Approximate values from a learned model (not simulated directly)

crystal & symmetry & theory & ρλ [×10⁻¹⁶ Ω m²] \\
\hline
Cu$_2$La$_5$As$_5$ & C2/m & ML-r2SCAN+rVV10 & 51.9 \\
Tb3ZnO & Pm-3m & ML-DFT-r2SCAN & 20.2 \\
Zr6CoNb & I4/mmm & ML-DFT-r2SCAN & 13.2 \\
Zr3TiZn4 & P4/mmm & ML-DFT-r2SCAN & 59.2 \\
Sc4HfAg3 & P4/mmm & ML-DFT-r2SCAN & 14.5 \\
Au$_2$Ag$_3$Ba & C2/m & ML-DFT-r2SCAN & 22.5 \\
Sr2Rh3AuAl4 & P-4m2 & ML-DFT-r2SCAN & 14.6 \\
La4CuTe3 & Cmmm & ML-r2SCAN+rVV10 & 29.5 \\
Mg4Ir2RuW & Cmm2 & ML-DFT-r2SCAN & 15.5 \\
Ti$_4$La$_8$N & C2/m & ML-DFT-r2SCAN & 33.6 \\
ZrPt2Ga & I-4m2 & ML-DFT-r2SCAN & 27.6 \\
Ti$_7$Mn$_2$N$_9$ & Fm-3m & ML-DFT-r2SCAN & 12.2 \\